Machine-learning estimates, not calculations

Ti-ended 312 MAX-structured titanium aluminum carbide 312 (0001) with a nickel(001) overlayer by ML-predicted r²SCAN+rVV10 (remark: this method has passed no lab check, and failed one on pairs that react) → W_sep 5.29 J/m²
I4/mmm Mn2Au(001) on I4/mmm Gd2BiO2(103) by ML-predicted r²SCAN+rVV10 → W_sep 2.13 J/m²
film of cubic lanthanum dihydride (110) on orthorhombic La2TiO5(100) by ML-predicted r²SCAN+rVV10 (remark: this method failed a lab check: work of separation) → W_sep 1.72 J/m²
Pm-3m Ni3Si(100) on P42/nmc HfO2(001) by ML-predicted r²SCAN+rVV10 (remark: this method failed a lab check: work of separation) → W_sep 1.98 J/m²
film of cubic MgAu(100) on NiAs-type rhodium monotelluride (10-11) by ML-predicted r²SCAN+rVV10 → W_sep 2.29 J/m²
VSi-ended A15-structured trivanadium silicide (001) with a molybdenum(110) overlayer by ML-predicted r²SCAN+rVV10 (remark: this method has passed no lab check, and failed one on pairs that react) → W_sep 5.11 J/m²
film of cubic HoTl(110) on β-CdUO4(010) by ML-predicted r²SCAN+rVV10 (remark: this method failed a lab check: work of separation) → W_sep 2.52 J/m²
film of hexagonal tantalum diboride (10-12) on tetragonal CuMnAs(100) by ML-predicted r²SCAN+rVV10 → W_sep 3.21 J/m²
film of rhombohedral molybdenum diboride (10-14) on monoclinic zirconium tritelluride (10-1) by ML-predicted r²SCAN+rVV10 → W_sep 1.37 J/m²
film of hexagonal tantalum disilicide (10-11) on monoclinic Ni3Sn4(20-1) by ML-predicted r²SCAN+rVV10 → W_sep 2.66 J/m²
zircon-structured yttrium orthovanadate (100) with a cobalt aluminide (110) overlayer by ML-predicted r²SCAN+rVV10 (remark: this method failed a lab check: a work of adhesion's change between two substrates) → W_sep 1 J/m²
film of γ-AgI(110) on tetragonal sodium octafluoroprotactinate(V) (110) by ML-predicted r²SCAN+rVV10 → W_sep 0.16 J/m²
film of hexagonal PtSn(10-10) on hexagonal PtSb(10-10) by ML-predicted r²SCAN+rVV10 → W_sep 2.16 J/m²
film of pyrite-type palladium diarsenide (110) on hexagonal hafnium diboride (10-11) by ML-predicted r²SCAN+rVV10 → W_sep 2.43 J/m²
film of cubic iridium(110) on perovskite gadolinium orthogallate (100) by ML-predicted r²SCAN+rVV10 (remark: this method failed a lab check: work of separation) → W_sep 2.45 J/m²
film of cubic barium stannate (110) on cubic barium telluride (100) by ML-predicted r²SCAN+rVV10 → W_sep 0.79 J/m²